Machine-learning estimates, not calculations

Formula & Method & Remark & Work of separation [J/m²] \\
\hline
CsICl$_2$ (01-12)/tetragonal BaTiO$_3$ (110) & surrogate r²SCAN+rVV10 & - & 0.5 \\
Ta$_3$B$_2$ (100)/NiSi$_2$ (110) & surrogate r²SCAN+rVV10 & - & 3.52 \\
I-4 Cu2ZnGeTe4(100) on Pnnm FeAs2(101) & surrogate r²SCAN+rVV10 & - & 0.95 \\
YZn (100)/TbZn (100) & surrogate r²SCAN+rVV10 & - & 3.14 \\
BaSiO$_3$ (001)/BaMoO$_4$ (101) & surrogate r²SCAN+rVV10 & - & 0.68 \\
Ag(001) on N-ended TaN(11−21) (ε-TaN structure) & surrogate r²SCAN+rVV10 & this method has passed no lab check, and failed one on pairs that react & 1.68 \\
Cu (100)/CaO (100) & surrogate r²SCAN+rVV10 & this method failed a lab check: work of separation & 0.82 \\
Pmmn RuB2(110) on P6/mmm NbAu2(11-20) & surrogate r²SCAN+rVV10 & - & 4.18 \\
RbDyO$_2$ (10-14)/MgAl$_2$Se$_4$ (0001) & surrogate r²SCAN+rVV10 & - & 0.33 \\
HoS (100)/Ti$_2$C (100) & surrogate r²SCAN+rVV10 & - & 1.8 \\
R-3m Sb(01-15) on Fm-3m NaH(100) & surrogate r²SCAN+rVV10 & this method failed a lab check: work of separation & 0.29 \\
PtCoO$_2$ (11-20)/CuBS$_2$ (103) & surrogate r²SCAN+rVV10 & this method failed a lab check: work of separation & 1.35 \\
CoSi$_2$ (111)/Cs$_2$PbCl$_6$ (111) & surrogate r²SCAN+rVV10 & this method failed a lab check: work of separation & 1.12 \\
Ta$_2$Te$_3$ (20-1)/HfSi$_2$ (010) & surrogate r²SCAN+rVV10 & - & 1.31 \\
Ge (100)/Ba$_2$OTe (001) & surrogate r²SCAN+rVV10 & - & 0.54 \\
P63/mmc Mg(0001) on Cmc21 Ge2ON2(100) & surrogate r²SCAN+rVV10 & this method failed a lab check: work of separation & 3.06 \\